{"formula": "Sc2Co15Mo3P10", "sg": "P-6", "xc": "ML-r2SCAN meta-GGA", "ratio of bulk to shear moduli (K/G)": 1.89}